# Predictions of a model fitted to DFT for materials that may not exist (not first-principles results)

When orthorhombic BiMg<sub>3</sub>Ca<sub>4</sub> in Fdd2 is calculated with ML-r2SCAN+rVV10, the bulk modulus is 28.9 GPa.

When cubic Be<sub>3</sub>PtNiHf in P2<sub>1</sub>3 is calculated with ML-GW (G0W0 from r2SCAN), the predicted band gap is 0.94 eV.

When triclinic Ag<sub>2</sub>Al<sub>6</sub>Mg<sub>8</sub>Li<sub>3</sub>Te<sub>12</sub>P<sub>5</sub> in P-1 is calculated with ML-r2SCAN meta-GGA, the energy of formation is -0.79 eV per atom.

When Li vacancy in Li4CeY3Se8 in R-3m is calculated with ML-HSE06 hybrid DFT (remark: further charges may be stable), the transition level above valence band (0/-1) is 0.31 eV.